# Properties predicted by machine learning for known or invented materials (not first-principles results)

With ML-r2SCAN+rVV10, we obtain for the tetragonal double perovskite Sr2ZnWO6 (001) surface an IP of 4.75 eV.
Calculations on the RbAlF4 (021) surface (Pmmn, #59) with ML-r2SCAN yield an IP of 8.19 eV.
With ML-r2SCAN+rVV10, we obtain for the SnAs2S4 (001) surface (C2/m, #12) an IP of 5.25 eV.
With ML-r2SCAN, we obtain for the FeSbO4 (001) surface (P2_1, #4) an IP of 7.27 eV.
Calculations on the (100) surface of CeP2O7 (P21) with ML-r2SCAN yield an IP of 8.45 eV.
With ML-r2SCAN+D4, we obtain for the TiSe3 (001) surface (P2_1/m, #11) an IP of 5.10 eV.
Calculations on the NiMnSe3 (10-11) surface (R-3, #148) with ML-r2SCAN+U yield an IP of 5.52 eV.
With ML-r2SCAN, we obtain for the Be2MgUO6 (110) surface (Fm-3m, #225) an IP of 6.91 eV.
Calculations on the Ag2Mg2O3 (0001) surface (R-3m, #166) with ML-r2SCAN yield an IP of 4.41 eV.
Calculations on the (001) surface of Rb2Y4Se7 (P21/m) with ML-r2SCAN yield an IP of 2.93 eV.
With ML-r2SCAN+rVV10, we obtain for the Ba2MnSe3 (010) surface (Cc, #9) an IP of 4.29 eV.
Calculations on the Ba10SnTe2S2O8 (001) surface (P-1, #2) with ML-r2SCAN+rVV10 yield an IP of 3.34 eV.